Q: What does ML-r2SCAN+rVV10 give for amorphous Ag72Zr28 oxynitride with 41% N (remark: a learned potential made the glass)?
A: The formation energy is -1.2 eV/atom.

Task: estimate the ML-r2SCAN+rVV10 result for amorphous In21Ga42Se37 (remark: a learned potential made the glass).
Answer: formation energy -0.3 eV/atom

Q: What does ML-r2SCAN+rVV10 give for a-Zr41Se26Te33 (remark: a learned potential made the glass)?
A: The formation energy is -0.9 eV/atom.

Task: estimate the ML-r2SCAN+rVV10 result for amorphous 56.8ZrO2-18.3Lu2O3-24.9BaO (mol%) (remark: a learned potential made the glass).
Answer: formation energy -3.6 eV/atom

Q: What does ML-r2SCAN+rVV10 give for a-Ge50Te22Se28 (remark: a learned potential made the glass)?
A: The formation energy is 0.0 eV/atom.

Q: What does ML-r²SCAN give for a-N78Co16P6 (remark: a learned potential made the glass)?
A: The formation energy is -0.1 eV/atom.

Task: estimate the ML-r2SCAN+rVV10 result for amorphous Si38Zr33Ta29 oxide (remark: a learned potential made the glass).
Answer: formation energy -3.2 eV/atom

Q: What does ML-r²SCAN give for Co76B20Ga4 amorphous alloy (remark: a learned potential made the glass)?
A: The formation energy is 0.0 eV/atom.

Q: What does ML-r2SCAN+rVV10 give for amorphous Na35Mo33Si32 oxynitride with 33% N (remark: a learned potential made the glass)?
A: The formation energy is -2.0 eV/atom.

Q: What does ML-r²SCAN give for amorphous Nb47B40Co13 (remark: a learned potential made the glass)?
A: The formation energy is -0.3 eV/atom.

Task: estimate the ML-r2SCAN+rVV10 result for amorphous La80Si20 oxynitride with 41% N (remark: a learned potential made the glass).
Answer: formation energy -2.7 eV/atom

Task: estimate the ML-r2SCAN+rVV10 result for a-Ti0.91P0.09O0.261N1.189 (remark: a learned potential made the glass).
Answer: formation energy -1.8 eV/atom